Neural-network predictions for materials that may not exist (not calculations)

Calculations on Ca$_2$ThS$_4$ in Pbam with ML-r2SCAN+rVV10 yield a conduction-band effective mass of 0.9 m_0.
With ML-r2SCAN+rVV10 with HSE06 band edges, we obtain for W(110) on Al-ended LiAlO2(101) (γ-LiAlO2 structure) an n-type barrier height of 2.9 eV.